To the reader: each result here is what a machine-learned model estimates the named functional would give, not a calculation or measurement. Some random noise has been added.

The surrogate r2SCAN energy of segregation (dopant at the optimal interface site minus dopant in the semiconductor) for the B_Ge substitutional defect at the interface of Ge(111) with an overlayer of Gd5Si3 (remark: an idealized interface) is -0.84 eV.
Entry for Au at an interstitial site at the interface of Si(001) with an overlayer of Ti (remark: an idealized interface): surrogate r2SCAN segregation energy (energy change on moving the dopant from inside the semiconductor to its most stable interface site) = -3.2 eV.
Note that the surrogate r2SCAN best-site segregation energy (interface minus semiconductor interior) for an extra W atom between lattice sites at the Si(111) face beneath a layer of TaB2 (remark: an idealized interface) is -1.75 eV.
Our surrogate r2SCAN estimate of the dopant segregation energy for an extra B atom between lattice sites at the interface between WB2 (relaxed from COD 1510852) and Si(111) (remark: an idealized interface) is about -3.75 eV.
